{"compound": "Mg3Pt2PdSn3", "space_group": "P-62m", "method": "ML-r²SCAN", "wavelength of the reflectance dip [nm]": 462}
{"compound": "YCo4AgSn5", "space_group": "Pmm2", "method": "ML-r²SCAN", "wavelength of the reflectance dip [nm]": 498}
{"compound": "Mg6In5Ge", "space_group": "P2/m", "method": "ML-r²SCAN", "wavelength of the reflectance dip [nm]": 666}
{"compound": "Ta4NiP", "space_group": "Pmc2_1", "method": "ML-r²SCAN", "wavelength of the reflectance dip [nm]": 473}
{"compound": "Ca3NiAl3Ge2", "space_group": "P-62m", "method": "ML-r²SCAN", "wavelength of the reflectance dip [nm]": 459}
{"compound": "Ba3Zn2In3", "space_group": "C2/m", "method": "ML-r²SCAN", "wavelength of the reflectance dip [nm]": 458}
{"compound": "Sc7TaTi2CrRu5", "space_group": "Amm2", "method": "ML-r²SCAN", "wavelength of the reflectance dip [nm]": 438}
{"compound": "Sc2ZrRh3", "space_group": "Cmmm", "method": "ML-r²SCAN", "wavelength of the reflectance dip [nm]": 454}
{"compound": "LaSnPd3Pt", "space_group": "F-43m", "method": "ML-r²SCAN", "wavelength of the reflectance dip [nm]": 545}
{"compound": "Gd2HfB4", "space_group": "C2/m", "method": "ML-r²SCAN", "wavelength of the reflectance dip [nm]": 483}
{"compound": "BaCaAu2Mo", "space_group": "I-4m2", "method": "ML-r²SCAN", "wavelength of the reflectance dip [nm]": 549}
{"compound": "ScHf2As3", "space_group": "C2/m", "method": "ML-r²SCAN", "wavelength of the reflectance dip [nm]": 641}
{"compound": "Ba3Pu3Ag4Pt4", "space_group": "P31m", "method": "ML-r²SCAN", "wavelength of the reflectance dip [nm]": 447}
{"compound": "Hf2RhCu", "space_group": "P4/mmm", "method": "ML-r²SCAN", "wavelength of the reflectance dip [nm]": 411}
{"compound": "SmRuSi", "space_group": "P4/nmm", "method": "ML-r²SCAN", "wavelength of the reflectance dip [nm]": 514}
{"compound": "Pr6Ho2Mn4Zn23Ge5", "space_group": "Pc", "method": "ML-r²SCAN", "wavelength of the reflectance dip [nm]": 539}